Estimates for ideal, clean interfaces

Q: What does ML-predicted r2SCAN+rVV10 give for orthorhombic Au₂O₃(010) covered by trigonal MgBr₂(0001)?
A: The interfacial work of separation is 0.3 J/m².

Task: estimate the ML-predicted r2SCAN+rVV10 result for cubic Ag₂O(110) covered by cubic CuBr(110).
Answer: interfacial work of separation 0.6 J/m²

Q: What does ML-predicted r2SCAN+rVV10 give for Sb(0001) on B-terminated ReB₂(0001) (remark: this method has passed no lab check, and failed one on pairs that react)?
A: The interfacial work of separation is 0.5 J/m².

Task: estimate the ML-predicted r2SCAN+rVV10 result for cubic SnTe(100) covered by tetragonal CoPt(001) (remark: this method failed a lab check: work of separation).
Answer: interfacial work of separation 2.5 J/m²

Q: What does ML-predicted r2SCAN+rVV10 give for cubic ZnSe(100) covered by NaCl-type HoAs(100) (remark: this method failed a lab check: work of separation)?
A: The interfacial work of separation is 1 J/m².

Task: estimate the ML-predicted r2SCAN+rVV10 result for α2-Ti₃Al(10-10) covered by orthorhombic Ti₃B₄(001).
Answer: interfacial work of separation 3.3 J/m²

Task: estimate the ML-predicted r2SCAN+rVV10 result for orthorhombic GdAlO₃(100) covered by orthorhombic CaTiO₃(100).
Answer: interfacial work of separation 3 J/m²

Task: estimate the ML-predicted r2SCAN+rVV10 result for Sr(001) on CoSi(001) (remark: this method has passed no lab check, and failed one on pairs that react).
Answer: interfacial work of separation 2.1 J/m²

Task: estimate the ML-predicted r2SCAN+rVV10 result for monoclinic YNbO₄(010) covered by trigonal La₂O₃(0001).
Answer: interfacial work of separation 1.4 J/m²

Task: estimate the ML-predicted r2SCAN+rVV10 result for layered antiperovskite Na₄OI₂(001) covered by cubic YB₁₂(100) (remark: this method failed a lab check: work of separation).
Answer: interfacial work of separation 0.3 J/m²

Task: estimate the ML-predicted r2SCAN+rVV10 result for cubic SrTl(100) covered by tetragonal Ni₃P(110).
Answer: interfacial work of separation 2.1 J/m²

Q: What does ML-predicted r2SCAN+rVV10 give for tetragonal CuAl₂(211) covered by body-centered tetragonal In(101)?
A: The interfacial work of separation is 1.4 J/m².

Task: estimate the ML-predicted r2SCAN+rVV10 result for Ru(0001) on Mo2C(110) (ζ-Fe2N structure) (remark: this method has passed no lab check, and failed one on pairs that react).
Answer: interfacial work of separation 4.6 J/m²

Q: What does ML-predicted r2SCAN+rVV10 give for Pnma Pt2Ge3(100) on Fm-3m TbAs(100)?
A: The interfacial work of separation is 1.7 J/m².

Task: estimate the ML-predicted r2SCAN+rVV10 result for β-W(111) covered by tetragonal YB₄(100).
Answer: interfacial work of separation 3.9 J/m²

Task: estimate the ML-predicted r2SCAN+rVV10 result for Ir(001) on Sc-terminated ScB₂(11−21) (remark: this method has passed no lab check, and failed one on pairs that react).
Answer: interfacial work of separation 4.2 J/m²